Estimates from a network trained on simulations for known or invented materials (not first-principles results).

* NiOCl (Pmmn): ML-r²SCAN+rVV10 formation energy from the elements -0.87 eV/atom
* LaScO<sub>3</sub>/SrGeO<sub>3</sub> interface, (001) orientation, at the in-plane lattice constant of GdScO<sub>3</sub>: an ML model of a dielectric-dependent hybrid+SOC (remark: this method failed a lab check) ΔE<sub>v</sub> (LaScO<sub>3</sub> relative to SrGeO<sub>3</sub>) -0.02 eV
* MgSc<sub>2</sub>O<sub>4</sub> (Pnma), (001)-oriented surface: an ML model of the study of adsorption in HSE06+D4 (starting from r²SCAN's structures) E<sub>ads</sub>(F) from HSE06+D4 1.00 eV
* Rb<sub>4</sub>KReO<sub>6</sub> (C2/m): ML-HSE06 estimated band-gap energy 3.62 eV
* Cs6Mg8Ti2CdS21 (R-3m): ML-r2SCAN (remark: without LO-TO splitting) ω<sub>max</sub>(Γ) 459 cm^-1
* VSn<sub>2</sub> on top of InP(110): ML-r2SCAN interface energy 0.74 J/m2
* C<sub>12</sub>H<sub>9</sub>NO<sub>4</sub>S<sub>2</sub> (P-1): ML-r²SCAN+rVV10 effective mass of a hole (m*<sub>h</sub>) 6.2 m_e
* Na<sub>2</sub>Se(110) deposited on DyNiSb(110): ML-r²SCAN+rVV10 (remark: this method failed a lab check) interfacial work of separation 1.12 J/m2
* nitrate of soda (Pmc2<sub>1</sub>), (210)-oriented surface: ML-r2SCAN ionization potential (IP) 6.79 eV
* CoRuAsO<sub>6</sub> (P312): ML-r²SCAN+U modulus of elasticity in shear 93 GPa
* BeS(110)/SiC<sub>2</sub>N<sub>4</sub>(110) heterostructure: ML-r²SCAN+rVV10 with HSE06 band edges ΔE<sub>v</sub> (BeS relative to SiC<sub>2</sub>N<sub>4</sub>) 0.67 eV
* La<sub>2</sub>ScS<sub>5</sub> (Pbam), (111)-oriented surface: ML-r2SCAN surface energy per unit area 0.64 J/m2
* CdBr3Cl2 (P-1): ML-r²SCAN+rVV10 effective mass of a hole (m*<sub>h</sub>) 2.89 m_e
* β-beryllium monoxide, H<sub>i</sub>: ML-HSE06 (remark: further charges may be stable) (0/+) donor level above the valence band 5.29 eV
* CaSiAsP<sub>2</sub> (Pna2<sub>1</sub>): ML-HSE06 estimated band-gap energy 1.30 eV
* YPd<sub>15</sub>Sn<sub>4</sub> (P4/mmm), (001)-oriented surface: ML-r2SCAN work function Φ 4.43 eV
* CrNb<sub>12</sub>O<sub>10</sub> (I4mm): ML-r2SCAN formation energy from the elements -1.86 eV/atom
* Ta(110)/RbI(100): ML-r²SCAN+rVV10 with HSE06 band edges (remark: this method failed a lab check) Φ<sub>Bn</sub> 0.97 eV
* ScZr<sub>2</sub>N<sub>3</sub>F<sub>2</sub> (Cmcm): ML-r2SCAN (remark: without LO-TO splitting) ω<sub>max</sub>(Γ) 754 cm^-1
* Zr<sub>2</sub>Ni<sub>12</sub>P<sub>7</sub> (P-6), neutral V<sub>Ni</sub>, Ni-rich chemical potentials: ML-r2SCAN defect formation energy 0.50 eV
* ScVCu<sub>4</sub>Zn<sub>2</sub> (P4/mmm): ML-r2SCAN estimated band-gap energy 0.00 eV
* glassy (TiO<sub>2</sub>)<sub>0.75</sub>(MgO)<sub>0.208</sub>(Y<sub>2</sub>O<sub>3</sub>)<sub>0.042</sub>: ML-r²SCAN+rVV10 (remark: a learned potential made the glass) Young's modulus 124 GPa
* Ge<sub>0.75</sub>Si<sub>0.25</sub>/Ge<sub>0.3125</sub>Si<sub>0.6875</sub> interface, (110) orientation, at the in-plane lattice constant of Si<sub>0.125</sub>Ge<sub>0.875</sub>: ML-HSE06+SOC (remark: this method failed a lab check) ΔE<sub>v</sub> (Si<sub>0.25</sub>Ge<sub>0.75</sub> relative to Si<sub>0.6875</sub>Ge<sub>0.3125</sub>) 0.25 eV
* Mg<sub>2</sub>CdTe<sub>3</sub> (Cc), Li<sub>Cd</sub>, optimal growth conditions for forming the defect: ML-r²SCAN+rVV10 with HSE06 band edges (remark: further charges may be stable) defect formation enthalpy with the Fermi energy at midgap 0.18 eV